Estimates from a network trained on simulations for real and hypothetical materials

compound	symmetry	theory	result
AgS5	Cmmm	ML-r2SCAN meta-GGA	atomization energy per atom 2.81 eV/atom
Lu2Ni2InBi	I-42d	ML-r2SCAN meta-GGA	total integrated IR intensity 1028 km/mol
Ta2TeSe8	C2/m	ML-r2SCAN+rVV10	estimated band gap including spin-orbit coupling 0.03 eV
Mn5Ni4Sn3	I4/mmm	ML-r2SCAN meta-GGA	average volume per atom 14.7 Å³/atom